Rough figures, taken from calculations and perturbed at random.

Our approximate r2SCAN estimate of the energy barrier for migration along [0 0 1] for Ti migration by the vacancy mechanism in ZrO2 (P21/c, monoclinic, on Zr's site, paired with a vacancy of Zr, charge -4) is 2.46 eV.
Our approximate HSE06 + spin-orbit coupling estimate of the CBO (InAs0.5625P0.4375 − MgS0.125Se0.875) for a MgSe0.875S0.125/InP0.4375As0.5625 heterostructure on a (110) CdS0.4375Se0.5625 substrate (remark: this method failed a lab check: barrier for electrons) is -1.10 eV.
For an Al0.3125In0.6875P/Ga0.25In0.75P heterostructure on a (001) InP substrate, the VBO (In0.6875Al0.3125P − In0.75Ga0.25P) at the approximate HSE06 + spin-orbit coupling level of theory is 0.1 eV.
Applied to boron interstitial migration in Si (1- charge state), approximate r2SCAN gives the migration barrier for 3D diffusion as 0.39 eV.
Result for a carbon–hydrogen defect pair (C_O–H_i) in monoclinic ZrO2, approximate HSE06 level, metastable Ec − ε(0/-): about 3.03 eV.
For the E_bind (Mg_Zr^0 + N_O^5+ ⇌ (Mg_Zr-N_O)^5+, > 0 is attractive) of Mg on Zr's site next to N on O's site in monoclinic ZrO2 (P21/c) (remark: Mg_Zr–N_O(+5) has rearranged away from the named sites; Mg_Zr–N_O(+5) may not be converged), approximate PBE0 yields 3.26 eV.
For a largely disordered Hf3Os/a-HfO2 gate stack, with 2 interfacial O atoms per nm² (remark: a learned potential made the glass), the ideal work of separation with unrelaxed surfaces expected from approximate r2SCAN is 3.8 J/m2.
Note on a calcium–gallium defect pair (CaZr–GaZr) in baddeleyite (ZrO2): metastable Ec − ε(2-/3-) with approximate HSE06 is about 3.58 eV.
With approximate r2SCAN, the dopant energy at the interface relative to that in bulk Si0.5Ge0.5 for lead occupying Ge or Si lattice sites at the interface of Si0.5Ge0.5 on (111)-oriented silicon (areal density 1.95 × 10¹⁴ cm⁻²) (remark: the alloy is an ordered stand-in) is about -0.06 eV.
Estimated ε(0/-) − Ev for an aluminum–vacancy defect pair (AlSi–VN) in Si2N2O (Cmc21) (remark: Al_Si–v_N can rearrange into a lower defect) (approximate HSE06): 4.1 eV.
The approximate HSE06 functional places the metastable Ec − ε(5+/4+) for substitutional nitrogen on the oxygen site (NO) in ferroelectric orthorhombic HfO2 (remark: the host may rearrange around N_O(+5); N_O(+5) may not be converged) at 5.05 eV.
What does approximate r²SCAN+rVV10 with HSE06 band edges give for the CBO (PtSSe − WSi2N4) of PtSSe on WSi2N4? -0.68 eV.
Here the energy change on moving the impurity from bulk silicon to the interface for Al in place of Ge or Si at the interface of Si0.5Ge0.5 on Si(110) (1.19×10¹⁴ per cm²) (remark: the alloy is an ordered stand-in) is given by approximate r2SCAN as about -0.37 eV.
For SnO2(110) deposited on Rb2P3(001), the CBO (SnO2 − Rb2P3) at the approximate r²SCAN+rVV10 with HSE06 band edges level of theory is about -1.60 eV.
The short answer is that the approximate HSE06 ε(-/2-) − Ev for an aluminum–aluminum defect pair (AlSi–AlSi) in Si is about 1.3 eV.
According to approximate r²SCAN+rVV10, the work of separation without relaxation for a Mg(0001) contact to 1L-HfSe2 equals about 0.24 J/m2.
Within the approximate HSE06 approximation, the Ec − ε(0/-) for a gallium–silicon defect pair (GaSi–SiC) in 4H-SiC (remark: Ga_Si–Si_C can rearrange into a lower defect) takes the value about 2.13 eV.
